Learned estimates of DFT results for known or invented materials:

According to ML-r²SCAN, La2IrRh3Ga4 in P-4m2 has an absorptive part of the interband relative permittivity at 0.5 eV of 58.

At the ML-r2SCAN+rVV10 level, Cd2Au2Bi in Cmmm shows an absorptive part of the interband relative permittivity at 3 eV of 10.2.

At the ML-r²SCAN level, Cr2Mn4Zn3C3 in No. 15 shows a maximum integrated spin magnetization within an atomic sphere of 2.62 μB.

According to ML-r²SCAN, Ti4Al2PtAu2 in Amm2 has a wavelength of the reflectance dip of 475 nm.

At the ML-r²SCAN level, BaCeF6 in No. 156 shows a conduction-band effective mass parallel to the ab plane of 47 m_0.

According to ML-r²SCAN, LaAsO4 in No. 141 has an effective mass of holes in the a–b plane of 2.95 m_0.

According to ML-r2SCAN+rVV10, YMg12Al3Ni4 in No. 38 has an unscreened plasma energy (minimum over polarisation directions) of 3.04 eV.

According to ML-r²SCAN, Y3Ga4Co4AsPt8 in No. 156 has a λ × ρ0 of 23.3 ×10⁻¹⁶ Ω m².

According to ML-r2SCAN+rVV10, SrCoGe in No. 129 has a wavelength of the reflectance dip of 457 nm.

According to ML-r2SCAN+rVV10, PbBi2S4 in No. 166 has a density of states effective mass of holes of 0.97 m_0.

At the ML-r2SCAN+rVV10 level, the SrN2O6(110)/W5Si3(101) interface shows a minimum atom–atom distance between film and substrate of 1.92 Å.

According to ML-r²SCAN, La4Ir3Zn in No. 123 has an absorptive part of the interband relative permittivity at 2 eV of 17.1.

At the ML-r2SCAN+rVV10 level, ZnMnBi4Se8 in No. 8 shows a C44 of 17.7 GPa.

According to ML-r²SCAN, Ac2La3Sn5Sb5Pt10 in No. 1 has an unscreened free-carrier plasma energy ħω_p of 2.55 eV.

According to ML-r²SCAN, YRh3Al2 in No. 123 has an average interband dielectric loss factor ε″ over the 800–2500 nm band of 30.6.

According to ML-r2SCAN+U shifted to the HSE06 gap, Cr8PaSn8As7O48 in No. 5 has a long-wavelength birefringence of 0.064.

According to ML-r²SCAN, HgYMn2O5 in No. 102 has a mean-field ordering temperature of 377 K.

At the ML-r2SCAN+U level, KUSe2O in P21/m shows a constant-volume specific heat (Cv, 298 K) of 0.264 J/g·K.

According to ML-r²SCAN, Mo3Pt2Ag in C2/m has a saturation magnetic polarisation Js of 0.018 T.

According to ML-r2SCAN+rVV10, TlCuPSe3 in No. 14 has an energy separation to the next valence band of the same spin of 0.007 eV.

At the ML-r²SCAN level, Al3Re3Si6Ge6Os7 in P3 shows a phonon free energy at 100 K of 40.6 meV atom⁻¹.

According to ML-r2SCAN+rVV10 with HSE06 band edges, Fm-3m K2SiF6(111) on Cmc21 K2S3(010) has a conduction band offset (K2SiF6 relative to K2S3) of 2.21 eV.

At the ML-r2SCAN+U level, Sr4Mn3O10 in No. 64 shows a dE_g/dP of 17 meV/GPa.

At the ML-r²SCAN level, YRhIrAs2 in No. 119 shows a light transmittance τv of a 10 nm layer of 26.9 %.